Rough figures, taken from calculations and perturbed at random.

Approximate DFT-HSE06 predicts the pair binding energy (isolated defects minus complex) for Fermi level at the host's own trapped hole's level for the La-La pair (LaHf–LaHf) in HfZrO4 (No. 7, ordered alloy) (remark: the host may rearrange around La_Hf–La_Hf(+2); La_Hf–La_Hf can rearrange into a lower defect; the host may rearrange around La_Hf(+2)) to be 0.74 eV.
The approximate DFT-r2SCAN functional places the work of separation W_sep without relaxation for a crystalline HfMo gate on Al2O3 (remark: a learned potential made the glass) at 3.69 J/m2.
Within the approximate DFT-r2SCAN approximation, the (+/-) defect level above the top of the valence band for Ag on Zn's site next to a vacancy of O in wurtzite ZnO (P63mc) takes the value about 0.87 eV.
Approximate DFT-HSE06 puts the change in band lineup (Al0.5Ga0.5As minus GaAs) for In replacing Al or Ga at the interface of Al0.5Ga0.5As grown on GaAs(001) (areal density 1.56 × 10¹⁴ cm⁻²) at 0.01 eV.
At the approximate r2SCAN+rVV10 with HSE06 band edges level, the conduction-band edge of the film above that of the substrate for P-6m2 InSe(0001) grown on P4mm BaTiO3(100) is -0.51 eV.
If approximate DFT-HSE06 is used for Sn on In's site next to interstitial H in CuAu-I ordered InGaAs2 (P-4m2, an ordered alloy), the resulting metastable donor ionization energy (+/0) is about 0.80 eV.
When Mg replacing Al or Ga at the interface of AlN grown on GaN(0001) (areal density 2.85 × 10¹⁴ cm⁻²) is treated with approximate DFT-r2SCAN, the dopant energy in bulk AlN relative to bulk GaN is 0.27 eV.
If you need the ΔE_seg (Si0.25Ge0.75 bulk → interface) for Br as an interstitial at the interface of Ge on Si0.25Ge0.75(001) (1.59×10¹⁴ per cm²) (remark: the alloy is an ordered stand-in), approximate DFT-HSE06 gives -0.1 eV.
Density functional theory with approximate DFT-r2SCAN puts the segregation energy relative to bulk silicon for antimony occupying Ge or Si lattice sites at the interface of Si0.5Ge0.5 on (110)-oriented silicon (areal density 1.19 × 10¹⁴ cm⁻²) (remark: the alloy is an ordered stand-in) at about 0.1 eV.
The approximate DFT-r2SCAN number for the (3+/+) defect level above the top of the valence band of the vacancy-Hf pair (VO–HfIn) in InGaZnO4 (No. 10, ordered alloy) is about 0.84 eV.
The approximate r2SCAN with HSE06 band edges result for the Schottky barrier to the valence band of ScRu on InGaP2(001) (remark: this method failed its lab check) is about 1.37 eV.
Our approximate DFT-HSE06 estimate of the pair binding energy (isolated defects minus complex) for neutral defects for the S-Mg pair (SC–MgSi) in 4H-SiC is 6.15 eV.
For the (2-/4-) defect level above the top of the valence band of the Ge-F pair (GeY–FO) in cubic Y2O3 (remark: some electrons of F_O–Ge_Y(-4) may be the host's own; the host may rearrange around F_O–Ge_Y(-4)), approximate PBE0 yields about 5.86 eV.
When magnesium occupying Ge or Si lattice sites at the interface of Si0.5Ge0.5 on (001)-oriented silicon (areal density 1.69 × 10¹⁴ cm⁻²) (remark: the alloy is an ordered stand-in) is treated with approximate DFT-r2SCAN, the ΔE_seg (Si0.5Ge0.5 bulk → interface) is about 0.0 eV.
Turning to ScRu on a Ga2AsSb(001) substrate (remark: this method failed its lab check), the approximate r2SCAN with HSE06 band edges Schottky barrier to the conduction band amounts to -0.53 eV.
At the approximate DFT-r2SCAN level, the free energy change per solute atom on segregation from the bulk to grain boundaries for As solute in Ru at 550 K is -1.06 eV.
Next is R-3m SrNiF6(10-10) grown on P42/mnm SnO2(110), where approximate r2SCAN+rVV10 with HSE06 band edges puts the valence-band edge of the film above that of the substrate at about -2.3 eV.
